Output of a DFT surrogate for known or invented materials (not first-principles results).

amorphous Sb46Ti35La19 oxide by ML-HSE06 (remark: a learned potential made the glass) => estimated band gap including tail states 4.13 eV
CoIrNaP (No. 63) by ML-GGA-PBEsol => formation enthalpy -0.41 eV/atom
Pt(111) on YTaO4(−111) (M′-fergusonite structure) by ML-r2SCAN+rVV10 (remark: this method failed a lab check) => interfacial work of separation 1.06 J m-2
Ca8MgCd3As4Se6 (Pm), neutral As vacancy, As-rich by ML-r2SCAN+rVV10 => formation energy E_f 2.91 eV
MgGeN2(010) on a Bi2Te3(0001) substrate by ML-r2SCAN+rVV10 (remark: this method failed a lab check) => interfacial work of separation 0.36 J m-2
a-Si29.1Hf5.5O57.5N7.8 by ML-r2SCAN+rVV10 (remark: a learned potential made the glass) => formation energy per atom (E_form) -2.79 eV/atom
Sr3Si2Bi4 (C2/c), neutral Sr vacancy, Sr-rich by ML-r2SCAN+rVV10 => formation energy E_f 3.55 eV
AlKMo2O8 (No. 15) by ML-r2SCAN+rVV10, averaged at 300 K => average effective mass of holes 6.3 m0